C₆RhO₁₂(101̄1) surface (space group #148), from the bulk band edges | ML-HSE06 | ionization potential: 7.82 eV
amorphous SiO2/HfO2 with an oxide layer of 50% Pr and 50% Sr | ML-r2SCAN (remark: a learned potential made the glass; this method failed a lab check; the HfO2 is largely crystalline) | threshold shift: -0.948 V
Ta₄PdH₅ (space group #22) | ML-r2SCAN | shear modulus: 50 GPa
TiSCl(011) surface (space group #11) | ML-r²SCAN+rVV10 | work function: 5.33 eV
LiCdAsS₄ (space group #82) | ML-HSE06 | predicted band gap: 3.07 eV
SrNb₂O₆ (space group #55) | ML-HSE06 | electronic permittivity: 4.47
amorphous Te27Ge20As53 | ML-r²SCAN+rVV10 (remark: a learned potential made the glass) | formation energy: 0.10 eV/atom
NaO₂(130) surface (space group #87), from the bulk band edges | ML-HSE06 | ionization potential: 5.78 eV
amorphous Zr42Sr32Al26 oxide | ML-r²SCAN+rVV10 (remark: a learned potential made the glass) | Young's modulus: 94 GPa
amorphous Ta₀.₄₆Si₀.₃₇Al₀.₀₈Sc₀.₀₉O₂.₁₄₅ | ML-r2SCAN (remark: a learned potential made the glass) | predicted gap with tail states: 3.85 eV
Ge₀.₉₀₆₂₅Si₀.₀₉₃₇₅/Ge₀.₉₆₈₇₅Si₀.₀₃₁₂₅ heterojunction, pseudomorphic on Si₀.₅₉Ge₀.₄₁(001) | ML-HSE06+SOC (remark: this method failed a lab check) | electron barrier from the first layer into the second: 0.02 eV
a-As₀.₈Y₀.₂O₂.₃/3C-SiC heterojunction | ML-r²SCAN with hybrid band edges (remark: a learned potential made the glass; this method failed a lab check) | electron barrier: 1.22 eV
amorphous Al86Zr14 oxide | ML-r2SCAN (remark: a learned potential made the glass) | static dielectric constant: 10.5
BaRuO4 (space group P21/c) | ML-r²SCAN and HSE06 | electronic permittivity: 3.58
CH₁₀GaClN₂O₆P₂ (space group #63), Se(Cl) defect | ML-r²SCAN+rVV10 with HSE06 band edges (remark: further charges may be stable) | transition level above valence band (+1/0): 1.37 eV
P6422 TaSi2(0001) on Fm-3m HoTe(100) | ML-r²SCAN+rVV10 (remark: this method failed a lab check) | work of separation: 1.84 J/m²
monolayer WSSe (S side down) on Ag(100) | ML-r²SCAN+rVV10 with HSE06 band edges (remark: this method failed a lab check) | electron barrier: 0.39 eV
amorphous Ba36Hf33Nb31 oxide | ML-r²SCAN with HSE06's shift (remark: a learned potential made the glass; this method failed a lab check) | predicted Tauc gap: 4.81 eV
a-AlPrS₃/1L-WS₂ heterojunction | ML-r²SCAN with hybrid band edges (remark: a learned potential made the glass; this method failed a lab check; 4f levels left out) | electron barrier: 1.69 eV
amorphous Ge21In3Se55S21 | ML-r²SCAN+rVV10 (remark: a learned potential made the glass) | density: 3.82 g/cm³
Ra₂Sb₂O₇ (space group #2), V(Ra)⁰ defect, Ra-rich | ML-r2SCAN | formation energy: 10.09 eV
MgMnHfSe₄ (space group #74) | ML-r²SCAN+rVV10 | mean lattice thermal conductivity with one isotope of each element at 300 K by the Boltzmann equation in r2SCAN: 2.48 W/(m K)
Sm/AlSb(001) | ML-r2SCAN | interface energy: -2.08 J/m²
CaAgZnF6 (space group P42nm) | ML-r2SCAN | mean electron effective mass: 14.9 electron masses
Zn₇Pd₂Au (space group #36) | ML-BEEF-vdW | predicted band gap: 0.00 eV
Ca₃PbH₂(023) surface (space group #63) | ML-r2SCAN | surface energy: 0.70 J/m²
LaP₃Pt₂W (space group #194), V(Pt)⁰ defect, Pt-rich | ML-r2SCAN | formation energy: 0.81 eV
Cu₁₅Si₅Ni₁₂Ir₈ (space group #174) | ML-r2SCAN | formation energy: -0.17 eV per atom
amorphous Ag₈As₃₉Se₅₃ | ML-r²SCAN+rVV10 (remark: a learned potential made the glass) | Young's modulus: 20.3 GPa
amorphous Si₀.₅₆Zr₀.₂₉Li₀.₀₈Mg₀.₀₇O₁.₈₁ | ML-r²SCAN+rVV10 (remark: a learned potential made the glass) | density: 3.24 g/cm³
β-PbF₂(110) on top of hexagonal V₂AlC(0001), fit 2 | ML-r²SCAN+rVV10 (remark: this method failed a lab check) | work of separation: 2.52 J/m²
IrIn₆Sb₂ (space group #189) | ML-r2SCAN | resistivity at 300 K: 44.7 μΩ cm